Approximate values from a learned model for real and hypothetical materials (not simulated directly):

According to ML-r2SCAN, tetragonal Y<sub>5</sub>Ni<sub>4</sub>Rh (space group P4/mmm, #123) has an intensity reflection coefficient at 550 nm of 39 %.
According to ML-r2SCAN, tetragonal Sr<sub>2</sub>Cu<sub>4</sub>AuPd<sub>3</sub> (space group P-4m2, #115) has an atomisation energy per atom of 3.8 eV atom⁻¹.